Surrogate-model predictions

{"formula": "monoclinic zirconia", "case": "defect pair of boron on the zirconium site and the vanadium interstitial", "xc": "surrogate HSE06", "remark": "shallow levels aren't counted", "charge-state transition level (4+/3+) referenced to the VBM [eV]": 0.25}
{"formula": "HfZrO4", "sg": "Pc", "case": "first-neighbour pair formed by In on the Hf sublattice and a single Y atom replacing Zr, an ordered alloy", "xc": "surrogate HSE06", "binding energy (positive if they attract) (In_Hf(+1) + Y_Zr(0) → In_Hf–Y_Zr(+1)) [eV]": 0.83}
{"formula": "3C-SiC", "case": "C at a site normally held by Si paired with Pt at a site normally held by Si at nearest-neighbour distance", "xc": "estimated HSE06", "remark": "shallow levels aren't counted", "transition level above valence band (0/-1) [eV]": 1.21}
{"formula": "Si", "case": "-2 state of Se_Si–V_Si pair, diamond-cubic", "xc": "ML-predicted HSE06", "migration barrier [eV]": 1.73}
{"formula": "polar orthorhombic HfO2", "sg": "Pca21", "case": "manganese replacing a hafnium atom next to a Si_O substitution", "xc": "ML-predicted HSE06", "remark": "shallow levels aren't counted", "location of ε(+4/+3) above the valence band edge [eV]": 2.34}
{"formula": "anatase TiO2", "sg": "I41/amd", "case": "complex of sodium substituting for titanium and phosphorus in place of one titanium atom", "xc": "surrogate HSE06", "E_B (neutral) [eV]": 3.34}
{"formula": "litharge-type SnO", "case": "chlorine replacing an oxygen atom beside arsenic at a tin site", "xc": "surrogate HSE06", "pair binding energy at total charge +2 [eV]": -0.13}
{"formula": "zinc-blende ZnS", "case": "Ba_Zn-Na_Zn complex", "xc": "surrogate HSE06", "defect-pair binding energy for Ba_Zn(0) + Na_Zn(-1) + h⁺ → Ba_Zn–Na_Zn(0) [eV]": 0.28}
{"formula": "C", "sg": "Fd-3m", "case": "complex of Nb in place of one C atom and interstitial Li", "xc": "ML-predicted HSE06", "remark": "shallow levels aren't counted", "depth of the +2/+1 level below the CBM [eV]": 3.31}
{"formula": "wurtzite ZnO", "sg": "P63mc", "case": "Br on O's site next to interstitial Zn", "xc": "estimated HSE06", "equilibrium binding energy at the valence band's top [eV]": -0.97}
{"formula": "wurtzite GaN", "case": "Re at a Ga site beside a F_N substitution", "xc": "ML-estimated HSE06", "binding energy for all-neutral constituents [eV]": 1.19}
{"formula": "β-Si3N4", "case": "phosphorus on the silicon site next to an extra, interstitial iron atom", "xc": "ML-estimated HSE06", "remark": "shallow levels aren't counted", "energy of the 0/-1 transition above the valence band top [eV]": 3.5}
{"formula": "rutile SnO2", "case": "C on O's site next to interstitial Na", "xc": "ML-estimated HSE06", "remark": "shallow levels aren't counted", "transition level below conduction band (+7/+5) [eV]": 1.96}
{"formula": "bulk 2H-WS2", "case": "Pd interstitial with charge +1", "xc": "ML-predicted r2SCAN", "migration barrier [eV]": 0.71}
{"formula": "c-BN", "case": "Ga on N's site next to Si on N's site", "xc": "estimated HSE06", "binding energy of the -2 complex [eV]": -0.04}
{"formula": "tetragonal SrTiO3", "case": "calcium atom occupying a strontium site paired with a nickel atom occupying a titanium site", "xc": "estimated HSE06", "binding energy (positive if they attract) (between neutral defects) [eV]": -0.06}